| Crystal | Space group | System | Method | Remark | Result |
|---|---|---|---|---|---|
| ilmenite-type CaSnO3(0001)/palmierite-type Ba3P2O8(0001) stack | - | - | ML-r2SCAN+rVV10 with HSE06 band edges | - | valence band lineup (CaSnO3 measured from Ba3P2O8) -0.21 eV |
| P-3m1 CaCd2As2(0001) on Amm2 La4O4Se3(100) | - | - | ML-r2SCAN+rVV10 | this method failed a lab check | work per unit area to separate the interface into two free surfaces 0.72 J/m² |
| KTl2Zn2F7 | I4/mmm | - | ML-r2SCAN meta-GGA | - | electron effective mass 0.66 m₀ |
| Ta2Cd8GaSiSb2O20 | R3m | - | ML-r2SCAN meta-GGA | - | predicted band gap Eg 0.00 eV |
| Zn3BiAsS6 | F-43m | - | ML-r2SCAN meta-GGA | - | electron effective mass 0.59 m₀ |
| NiMgSiTe4 | P222 | - | ML-r2SCAN meta-GGA | - | r2SCAN-BTE orientationally averaged lattice thermal conductivity at 300 K in the isotopically pure limit 2.50 W m-1 K-1 |
| Pb3Ta on amorphous HfO2 | - | - | ML-r2SCAN meta-GGA | a learned potential made the glass | unrelaxed W_sep 0.33 J/m² |
| La0.8B0.2Te1.29N0.14 on a Si3Ge substrate | - | - | ML-r2SCAN with hybrid band edges | a learned potential made the glass; this method failed a lab check | CBO (La0.8B0.2Te1.29N0.14 relative to Si3Ge) 1.33 eV |
| Sr3BeO4 | Pnma | - | ML-r2SCAN meta-GGA | - | αV/3 at 300 K 12.6 ppm/°C |
| Sr3Si2As4 | C2/c | Sn_As | ML-HSE06 hybrid DFT | further charges may be stable | (-/0) level relative to the valence band maximum 0.96 eV |
| α-BaCu2Se2(001)/zinc-blende BN(100) stack, coincidence cell 2 | - | - | ML-r2SCAN+rVV10 with HSE06 band edges | - | valence band lineup (BaCu2Se2 measured from BN) 1.60 eV |
| InAlAs (In fraction 0.5)/MgSe heterojunction, pseudomorphic on GaP0.375Sb0.625(001) | - | - | ML-HSE06 + spin-orbit coupling | this method failed a lab check | conduction band lineup (MgSe measured from In0.5Al0.5As) 0.40 eV |
| niobium silicon oxide glass (Nb0.66Si0.34O2.33) | - | - | ML-r2SCAN+rVV10 | a learned potential made the glass | mass density 3.48 g/cm³ |
| Be0.9Mg0.1O on a Ge substrate | - | - | ML-r2SCAN with hybrid band edges | a learned potential made the glass; this method failed a lab check | CBO (Be0.9Mg0.1O1 relative to Ge) 3.87 eV |
| amorphous Mg2Ta2O7 on monolayer WSe2 | - | - | ML-r2SCAN with hybrid band edges | a learned potential made the glass; this method failed a lab check | CBO (Mg2Ta2O7 relative to WSe2) 1.40 eV |
| strontium lanthanum calcium oxide glass (Sr0.63La0.22Ca0.15O1.11) | - | - | ML-r2SCAN+rVV10 | a learned potential made the glass | formation energy relative to the pure elements -3.06 eV/atom |